Machine-learning estimates, not calculations

[ML-predicted r²SCAN+rVV10] TaRu (110) [P4/mmm]/BaNb4O6 (100) [P4/mmm]: work of separation = 3.8 J/m2
[ML-predicted r²SCAN+rVV10] Pm-3m PdCu3(111) on P6/mmm LaGa2(0001): work of separation = 3.04 J/m2
[ML-predicted r²SCAN+rVV10] Fm-3m InTe(110) on Pm-3m ScPt3(110): work of separation = 2.51 J/m2
[ML-predicted r²SCAN+rVV10] GeSe (001) [Pnma]/Bi2Te3 (0001) [R-3m]: work of separation = 0.23 J/m2
[ML-predicted r²SCAN+rVV10] Pt3Si (10-1) [C2/m]/SnO2 (100) [P42/mnm] (remark: this method failed a lab check: work of separation): work of separation = 1.39 J/m2
[ML-predicted r²SCAN+rVV10] P-6m2 MoP(10-11) on Pm-3n Cr3Si(110): work of separation = 5.17 J/m2
[ML-predicted r²SCAN+rVV10] Co2MnGa (110) [Fm-3m]/Bi2In4S9 (100) [P21/m] (remark: this method failed a lab check: work of separation): work of separation = 1.17 J/m2
[ML-predicted r²SCAN+rVV10] Ba3SiO5 (112) [I4/mcm]/Cu2ZnGeS4 (110) [I-42m]: work of separation = 0.89 J/m2